{"formula": "ML PtSe2/HfSiS interface", "xc": "ML-r2SCAN+rVV10 with HSE06 band edges", "remark": "this method failed a lab check", "electron barrier height [eV]": 0.76}
{"formula": "monolayer PdSe2 on NbN(100)", "xc": "ML-r2SCAN+rVV10 with HSE06 band edges", "remark": "this method failed a lab check", "electron barrier height [eV]": 0.85}